ML estimates (not calculations)

We ran ML-DD-r2SCANH with spin-orbit coupling on GaSn9AsO16 (space group R3) and found that its estimated VBM–CBM gap is 3.73 eV.